A fitted model's guesses for materials that may not exist.

When PbZr₀.₂₅Ti₀.₇₅O₃/Ba₀.₅Sr₀.₅Sn₀.₂₅Ti₀.₇₅O₃, coherently strained to (001)-oriented GdScO₃ is calculated with an ML model of a dielectric-dependent hybrid + SOC (remark: this method failed a lab check), the hole barrier from the first layer into the second is 0.98 eV.

When the Nb₂CS₂/single-layer MoSSe (Se side down) contact is calculated with ML-r²SCAN+rVV10, the unrelaxed work of separation is 0.36 J/m².

When largely disordered ZnTa on amorphous Al2O3 with 2 O/nm² between them is calculated with ML-r2SCAN meta-GGA (remark: a learned potential made the glass), the unrelaxed work of separation is 2.72 J/m².

When R-3m RbHoS2(10-14) on C2/m Ga2O3(100) is calculated with ML-r²SCAN+rVV10 with HSE06 band edges (remark: 4f levels left out), the valence offset (film less substrate) is 2.32 eV.

When the Ni(100)/single-layer MoS₂ contact is calculated with ML-r²SCAN+rVV10 with HSE06 band edges (remark: this method failed a lab check), the electron barrier is 0.82 eV.

When amorphous 69.5Ta₂O₅–30.5TiO₂ (mol%) is calculated with ML-r²SCAN+rVV10 (remark: a learned potential made the glass), the density is 7.01 g/cm³.

When N_O in Cd₂GaAg₂BO₇ (#147) is calculated with ML-r²SCAN with HSE06 band edges (remark: further charges may be stable), the transition level above valence band (+1/0) is 0.20 eV.

When GaN/In0.375Al0.1875Ga0.4375N on AlN(0001) is calculated with ML-HSE06 + SOC (remark: this method failed a lab check), the hole barrier from the first layer into the second is -0.32 eV.

When LiYbW₂O₈ (#13) is calculated with ML-DD-r²SCANH with spin-orbit coupling, the predicted band gap is 5.35 eV.

When the Ba₃La₄Mn₉In₂₇Rh₈O₉ (101̄0) surface (#164) is calculated with ML-r2SCAN meta-GGA, the work function is 3.61 eV.

We ran ML-r2SCAN meta-GGA on Cd₃Te₂S (#9) (remark: without LO-TO splitting) and found that its top optical phonon is 263 cm-1.

When Ba interstitial migration in BaSnSb₂S₆ (#9) (ion charge: 1, path: the easiest) is calculated with ML-r²SCAN on a learned potential's paths, the migration barrier is 0.78 eV.